ML estimates for real and hypothetical materials (not first-principles results)

single-layer platinum diselenide/nickel (100) / ML-r2SCAN+rVV10 with HSE06 band edges (remark: this method failed a lab check) / Schottky barrier height for electrons: 1.1 eV
single-layer gallium telluride/zirconium silicon selenide / ML-r2SCAN+rVV10 with HSE06 band edges (remark: this method failed a lab check) / Schottky barrier height for electrons: 1.3 eV
monolayer ZrNCl on PtTe / ML-r2SCAN+rVV10 with HSE06 band edges (remark: this method failed a lab check) / Schottky barrier height for electrons: 0.3 eV
single-layer platinum diselenide/palladium (111) / ML-r2SCAN+rVV10 with HSE06 band edges (remark: this method failed a lab check) / Schottky barrier height for electrons: 1.2 eV
monolayer InSe on Zn(0001) / ML-r2SCAN+rVV10 with HSE06 band edges (remark: this method failed a lab check) / Schottky barrier height for electrons: 0.2 eV
single-layer hafnium diselenide/zirconium silicon sulfide / ML-r2SCAN+rVV10 with HSE06 band edges (remark: this method failed a lab check) / Schottky barrier height for electrons: 0.3 eV
single-layer lead iodide/vanadium disulfide / ML-r2SCAN+rVV10 with HSE06 band edges (remark: this method failed a lab check) / Schottky barrier height for electrons: 1.4 eV
single-layer indium monoselenide/palladium ditelluride / ML-r2SCAN+rVV10 with HSE06 band edges (remark: this method failed a lab check) / Schottky barrier height for electrons: 0.7 eV
single-layer gallium selenide/niobium disulfide / ML-r2SCAN+rVV10 with HSE06 band edges (remark: this method failed a lab check) / Schottky barrier height for electrons: 2.5 eV
single-layer α-In₂Se₃ (octahedral indium down)/lead (110) / ML-r2SCAN+rVV10 with HSE06 band edges (remark: this method failed a lab check) / Schottky barrier height for electrons: -0.5 eV
single-layer tin selenide/1T-TaS₂ / ML-r2SCAN+rVV10 with HSE06 band edges (remark: this method failed a lab check) / Schottky barrier height for electrons: 1.5 eV
single-layer tin diselenide/tin (101) / ML-r2SCAN+rVV10 with HSE06 band edges (remark: this method failed a lab check) / Schottky barrier height for electrons: 0.0 eV